GdSi/GaN(0001) contact by ML-r2SCAN meta-GGA => interface energy E_int 0.55 J m⁻²
VSi2 on InP(001) by ML-r2SCAN meta-GGA => interface energy E_int 1.49 J m⁻²
ScSb/Si(001) contact by ML-r2SCAN meta-GGA => interface energy E_int 0.99 J m⁻²
EuSi₂/Ge(110) contact by ML-r2SCAN meta-GGA => interface energy E_int 0.11 J m⁻²
Hf on AlGaSb2(110) by ML-r2SCAN meta-GGA => interface energy E_int 0.16 J m⁻²
Ta₃Au/ZnO(101̄0) contact by ML-r2SCAN meta-GGA => interface energy E_int 0.00 J m⁻²
CoSn₂/In₂AsP(001) contact by ML-r2SCAN meta-GGA => interface energy E_int 0.62 J m⁻²
MoSi₂/AlGaN₂(101̄0) contact by ML-r2SCAN meta-GGA => interface energy E_int 2.30 J m⁻²
TiCu₂Al/AlN(0001) contact by ML-r2SCAN meta-GGA => interface energy E_int 2.21 J m⁻²
Pd₃Sn/diamond(110) contact by ML-r2SCAN meta-GGA => interface energy E_int 4.76 J m⁻²
PtGa2 on 6H-SiC(000-1) by ML-r2SCAN meta-GGA => interface energy E_int 1.60 J m⁻²
WIr3 on Si(110), with segregated Au by ML-r2SCAN meta-GGA => interface energy E_int 0.36 J m⁻²
VPt2 on c-BN(001) by ML-r2SCAN meta-GGA => interface energy E_int 3.81 J m⁻²
VPt₃/ZnO(0001̄) contact by ML-r2SCAN meta-GGA => interface energy E_int 1.13 J m⁻²
Y₅Sn₃/β-Ga₂O₃(2̄01) contact by ML-r2SCAN meta-GGA => interface energy E_int -4.57 J m⁻²
Eu on CdZnTe2(001) by ML-r2SCAN meta-GGA => interface energy E_int -4.16 J m⁻²
Ti₃Ga/ZnS(001) contact by ML-r2SCAN meta-GGA => interface energy E_int -0.31 J m⁻²
ZrC on GaN(0001) by ML-r2SCAN meta-GGA => interface energy E_int 0.14 J m⁻²
Ni₂P/BeTe(001) contact by ML-r2SCAN meta-GGA => interface energy E_int 1.09 J m⁻²
CrSi/Ge(111) contact by ML-r2SCAN meta-GGA => interface energy E_int 1.55 J m⁻²
ScH2 on O-terminated diamond(110) by ML-r2SCAN meta-GGA => interface energy E_int -4.39 J m⁻²
ScCo/AlSb(110) contact by ML-r2SCAN meta-GGA => interface energy E_int 0.26 J m⁻²
YB₂/AlN(0001̄) contact by ML-r2SCAN meta-GGA => interface energy E_int 1.72 J m⁻²
ScPt on GaN(0001) by ML-r2SCAN meta-GGA => interface energy E_int 0.76 J m⁻²